Estimated by a model fitted to DFT

{"compound": "SrO(100) covered by PtTe(0001)", "method": "ML-r2SCAN+rVV10", "remark": "this method failed a lab check: work of separation", "work per unit area to separate the interface into two free surfaces [J m⁻²]": 0.56}
{"compound": "Cmcm Hf3AlN(021) on Pmn21 Cu2MgSiSe4(010)", "method": "ML-r2SCAN+rVV10", "remark": "this method failed a lab check: work of separation", "work per unit area to separate the interface into two free surfaces [J m⁻²]": 1.91}
{"compound": "P63/mmc Be(10-11) on Pm-3m YPt3(100)", "method": "ML-r2SCAN+rVV10", "work per unit area to separate the interface into two free surfaces [J m⁻²]": 4.79}
{"compound": "VB(001) covered by LaMg2(111)", "method": "ML-r2SCAN+rVV10", "work per unit area to separate the interface into two free surfaces [J m⁻²]": 2.83}